Values estimated by a neural network for known or invented materials (not first-principles results).

ML-r2SCAN+rVV10 run on LaSi₃Ge₃SbSe₁₂ (P-1, triclinic) finished: predicted band gap = 1.65 eV
ML-r2SCAN meta-GGA run on TlGd(PO₄)₂ (P-1, triclinic) finished: average electron effective mass = 0.73 m₀
ML-r2SCAN meta-GGA run on Y2Hf2Ti4Fe20Cu (Pmmn) finished: bulk modulus K = 130 GPa
ML-r2SCAN with HSE06 band edges run on TiRu on diamond(110) (remark: this method failed a lab check) finished: Ec − EF at the interface = 4.35 eV
ML-r2SCAN meta-GGA run on CsTlCdTe₂Se (Cc, monoclinic) finished: r2SCAN electronic dielectric constant = 6.86
ML-r2SCAN+rVV10 run on PdPt₂Se₂ (palladium platinum selenide) (Cmcm, orthorhombic) finished: E_form = -0.22 eV/atom
ML-r2SCAN+rVV10 run on Na₂HgGeS₄ (Pmn2₁, orthorhombic), (001) face finished: surface formation energy = 0.33 J m⁻²
ML-r2SCAN+U and HSE06 run on Sr₅MnFe₄O₁₀ (strontium manganese iron oxide) (P-1, triclinic) finished: ε(0) = 15.6